Estimates for ideal, clean interfaces

surrogate r2SCAN+rVV10 gives a film of ZrS(001) (P4/nmm) on HoS(100) (Fm-3m) an interfacial work of separation of 0.8 J/m².
surrogate r2SCAN+rVV10 predicts that a Sr(001)/fluorite-structured NiSi2(111) stack (remark: this method has passed no lab check, and failed one on pairs that react) has an interfacial work of separation of 1.8 J/m².
surrogate r2SCAN+rVV10 gives a film of Nb3B4(101) (Immm) on Re(10-10) (P63/mmc) an interfacial work of separation of 5.1 J/m².
surrogate r2SCAN+rVV10 predicts that a film of SiC(110) (F-43m) on GdAlO3(100) (Pnma) has an interfacial work of separation of 3.1 J/m².
surrogate r2SCAN+rVV10 gives a film of TaN(10-10) (P-62m) on NbGe2(10-10) (P6222) an interfacial work of separation of 3.9 J/m².
surrogate r2SCAN+rVV10 gives Fd-3m LaNi2(100) on C2/c LuNbO4(010) (remark: this method failed a lab check: work of separation) an interfacial work of separation of 1.4 J/m².